Estimated by a model fitted to DFT

Formula, Space group, System, Functional, Remark, Result
α-aluminium oxide, -, silicon incorporated on the aluminum sublattice next to tellurium incorporated on the oxygen sublattice, estimated HSE06, shallow levels aren't counted, transition level above valence band (+2/+1) 1.53 eV
alpha-quartz silicon dioxide, #154, boron incorporated on the silicon sublattice next to interstitial copper, ML-estimated HSE06, -, binding energy (positive if they attract) (B_Si(-1) + Cu_i(+1) → B_Si–Cu_i(0)) 1.67 eV
InGaZnO4 (IGZO), #10, "yttrium incorporated on the indium sublattice next to interstitial iron, ordered alloy", ML-estimated HSE06, -, binding energy (positive if they attract) (Y_In(0) + Fe_i(+4) → Y_In–Fe_i(+4)) 0.14 eV
4H-silicon carbide, #186, fluorine incorporated on the carbon sublattice next to fluorine incorporated on the carbon sublattice, estimated HSE06, -, binding energy (positive if they attract) (Fermi level at mid-gap) 0.93 eV
GaN (gallium(III) nitride), -, zinc incorporated on the gallium sublattice next to interstitial cobalt, ML-predicted HSE06, -, binding energy (positive if they attract) (Zn_Ga(0) + Co_i(+2) → Zn_Ga–Co_i(+2)) 1.6 eV
monoclinic hafnium dioxide, -, phosphorus incorporated on the oxygen sublattice next to interstitial nickel, ML-HSE06, shallow levels aren't counted, transition level below conduction band (+5/+4) 3.86 eV
hexagonal boron nitride, #194, "migration of the barium interstitial, q = +2", ML-predicted r2SCAN, -, migration barrier 0.53 eV
Y3Al5O12, Ia-3d, "Ta migration by the interstitial mechanism, garnet, charge +1", ML-estimated r2SCAN, -, migration barrier 1.27 eV
Si (silicon), -, substitutional palladium next to interstitial chromium, ML-estimated HSE06, -, binding energy (positive if they attract) (between neutral defects) 1.64 eV
ZnO, P63mc, "Fe migration by the vacancy mechanism, wurtzite, on Zn's site, paired with a vacancy of Zn, charge -2", surrogate HSE06, -, migration barrier 1.08 eV
zinc-blende SiGe, F-43m, "As on Ge's site next to interstitial F, an ordered alloy", ML-HSE06, -, binding energy (positive if they attract) (As_Ge(+1) + F_i(-1) → As_Ge–F_i(0)) 0.47 eV
Ge (germanium), -, substitutional aluminum next to substitutional platinum, ML-predicted HSE06, -, binding energy (positive if they attract) (Fermi level at the valence band's top) 0.6 eV
wurtzite AlN, P63mc, Ag on Al's site next to Zr on Al's site, surrogate HSE06, shallow levels aren't counted, transition level above valence band (0/-1) 1.71 eV
β-gallia, -, sodium incorporated on the gallium sublattice next to silicon incorporated on the gallium sublattice, ML-predicted HSE06, -, binding energy (positive if they attract) (Na_Ga(-1) + Si_Ga(+1) → Na_Ga–Si_Ga(0)) 0.74 eV
bixbyite In2O3, Ia-3, interstitial Cl next to interstitial O, ML-estimated HSE06, -, binding energy (positive if they attract) (between neutral defects) 0.37 eV
rutile TiO2, P42/mnm, Ba on Ti's site next to Nb on Ti's site, ML-estimated HSE06, -, binding energy (positive if they attract) (Ba_Ti(0) + Nb_Ti(+1) → Ba_Ti–Nb_Ti(+1)) 0.09 eV
CdTe (cadmium telluride), -, "migration of the carbon interstitial, q = +2", ML-r2SCAN, -, migration barrier 0.79 eV
sinoite (disilicon dinitride oxide), -, chlorine incorporated on the oxygen sublattice next to gallium incorporated on the silicon sublattice, ML-predicted HSE06, -, binding energy (positive if they attract) (Cl_O(-1) + Ga_Si(-1) → Cl_O–Ga_Si(-2)) -0.19 eV
ZnTe (zinc telluride), -, "migration of the yttrium interstitial, q = +3", ML-estimated HSE06, -, migration barrier 1.31 eV
diamond (carbon), -, substitutional oxygen next to interstitial nitrogen, surrogate HSE06, -, binding energy (positive if they attract) (Fermi level at the conduction band's bottom) 2.52 eV
m-zirconium oxide, -, germanium incorporated on the zirconium sublattice next to interstitial carbon, estimated HSE06, -, binding energy (positive if they attract) (Fermi level at the host's own trapped hole's level) 0.72 eV